{"formula": "Ga2N4W(102)", "sg": "I-42d", "case": "from the bulk band edges", "xc": "ML-HSE06", "ionization potential [eV]": 6.71}
{"formula": "B3FeLi3Ni2O9(10-10)", "sg": "P-6", "case": "from the bulk band edges", "xc": "ML-r²SCAN+U", "ionization potential [eV]": 4.42}
{"formula": "O8PdSrV2(0001)", "sg": "P-3m1", "case": "from the bulk band edges", "xc": "ML-HSE06", "ionization potential [eV]": 6.37}
{"formula": "O2SrZn(041)", "sg": "Cmcm", "case": "from the bulk band edges", "xc": "ML-r²SCAN", "ionization potential [eV]": 4.41}
{"formula": "AgGeS7Sb3(10-10)", "sg": "P63", "case": "from the bulk band edges", "xc": "ML-r²SCAN", "ionization potential [eV]": 5.75}
{"formula": "pyroxene-type BiGaO3(111)", "case": "from the bulk band edges", "xc": "ML-r²SCAN", "ionization potential [eV]": 6.23}
{"formula": "H8O8PdSr2(100)", "sg": "P21/c", "case": "from the bulk band edges", "xc": "ML-r²SCAN", "ionization potential [eV]": 5.53}
{"formula": "AgTeTl(101)", "sg": "Pnma", "case": "from the bulk band edges", "xc": "ML-r²SCAN", "ionization potential [eV]": 4.27}
{"formula": "LiAlSi2As4", "sg": "Pna21", "case": "(100) surface, from the bulk band edges", "xc": "ML-HSE06", "ionization potential [eV]": 5.46}
{"formula": "Ag2O(111)", "sg": "Fm-3m", "case": "from the bulk band edges", "xc": "ML-HSE06", "ionization potential [eV]": 5.90}
{"formula": "KPrSiO4", "sg": "P21", "case": "(10-1) surface, from the bulk band edges", "xc": "ML-HSE06", "remark": "4f levels left out", "ionization potential [eV]": 6.12}
{"formula": "Ag2NiS6Ti2(11-20)", "sg": "P-31m", "case": "from the bulk band edges", "xc": "ML-r²SCAN+rVV10", "ionization potential [eV]": 5.89}
{"formula": "BiNO4", "sg": "P21/c", "case": "(100) surface, from the bulk band edges", "xc": "ML-HSE06", "ionization potential [eV]": 8.75}
{"formula": "Al2CdMgPo6TmY(001)", "sg": "P1", "case": "from the bulk band edges", "xc": "ML-HSE06", "remark": "4f levels left out", "ionization potential [eV]": 4.53}
{"formula": "C6FeFr2N6Rb(10-1)", "sg": "P21/c", "case": "from the bulk band edges", "xc": "ML-r²SCAN", "ionization potential [eV]": 6.60}
{"formula": "BInS3(01-12)", "sg": "R-3c", "case": "from the bulk band edges", "xc": "ML-r²SCAN", "ionization potential [eV]": 6.84}
{"formula": "K2Pu2Se6U(221)", "sg": "C2/m", "case": "from the bulk band edges", "xc": "ML-r²SCAN+rVV10", "ionization potential [eV]": 4.24}
{"formula": "Ga2O4Zn(111)", "sg": "Fd-3m", "case": "from the bulk band edges", "xc": "ML-r²SCAN", "ionization potential [eV]": 5.37}
{"formula": "ScH30C16N5O23(001)", "sg": "P-1", "case": "from the bulk band edges", "xc": "ML-r²SCAN+rVV10", "ionization potential [eV]": 6.40}
{"formula": "La3O7Ta(110)", "sg": "P-1", "case": "from the bulk band edges", "xc": "ML-HSE06", "ionization potential [eV]": 5.75}
{"formula": "Ga2GeSe4(011)", "sg": "Cccm", "case": "from the bulk band edges", "xc": "ML-HSE06", "ionization potential [eV]": 6.08}
{"formula": "As2CaSn(102)", "sg": "I-42d", "case": "from the bulk band edges", "xc": "ML-r²SCAN+rVV10", "ionization potential [eV]": 4.41}
{"formula": "AlFr3Ge2O7(010)", "sg": "C2/c", "case": "from the bulk band edges", "xc": "ML-r²SCAN", "ionization potential [eV]": 4.42}
{"formula": "Bi12SiO20", "sg": "I23", "case": "(100) surface, from the bulk band edges", "xc": "ML-r²SCAN", "ionization potential [eV]": 5.48}
{"formula": "BaCuF4(001)", "sg": "I4/mcm", "case": "from the bulk band edges", "xc": "ML-r²SCAN", "ionization potential [eV]": 7.25}
{"formula": "CoLaO3(100)", "sg": "C2/c", "case": "from the bulk band edges", "xc": "ML-r²SCAN+U", "ionization potential [eV]": 5.52}
{"formula": "CHNaN2(011)", "sg": "P212121", "case": "from the bulk band edges", "xc": "ML-r²SCAN+rVV10", "ionization potential [eV]": 5.47}
{"formula": "B2CaO8Si2(100)", "sg": "P-1", "case": "from the bulk band edges", "xc": "ML-HSE06", "ionization potential [eV]": 8.46}
{"formula": "C16H18O3(10-2)", "sg": "P21", "case": "from the bulk band edges", "xc": "ML-r²SCAN", "ionization potential [eV]": 5.44}
{"formula": "ordered GeSe1.5S0.5(101)", "sg": "P2", "case": "from the bulk band edges", "xc": "ML-r²SCAN+rVV10", "ionization potential [eV]": 6.19}
{"formula": "cubic perovskite CsF3Mg(100)", "case": "from the bulk band edges", "xc": "ML-r²SCAN", "ionization potential [eV]": 7.17}
{"formula": "AsGe(310)", "sg": "C2/c", "case": "from the bulk band edges", "xc": "ML-r²SCAN+rVV10", "ionization potential [eV]": 4.96}